Estimates, from a fitted model

For each compound: ML-estimated dielectric constant; ML-estimated Youngs modulus [gigapascals]; ML-estimated formation enthalpy [eV/atom]
C₄K₂MnO₈: 6.1, 48.8, -1.68
AgCoF₆: 7.0, 38.1, -1.59
As₂BeGe: 12, 128, -0.21
Y₀.₁Al₀.₉N: 12, 254, -1.63
Cd₃Nd₂O₂₁Ta₆: 30, 184, -2.94
LaMn2AsO6: 15, 119, -2.43
Rb0.2Na0.8Zn3P3H8O15: 6.7, 60, -1.85
Ba₂HgO₇Si₂: 10, 90, -2.85
Cs7Mn4F15: 7.6, 44.3, -3.01
Rb₂Se₁₂W₃Zn₂: 10, 25.8, -0.64
Ge₄NaO₁₂Sr₂Y: 10, 106, -2.59
Ba₂In₀.₈₅Cr₀.₁₅NbLa₀.₀₃₆O₆.₀₅₄: 33, 207, -2.95
Ba₀.₁₀₈Mn₁.₆₉₂Fe₀.₂₂SiO₄: 10, 130, -2.56
TbNbTiO6: 28, 180, -3.37
Be0.18Mg0.82O: 10, 301, -3.11
AgCGdK₂O₇P₂ (space group P2₁/c): 8, 62, -2.32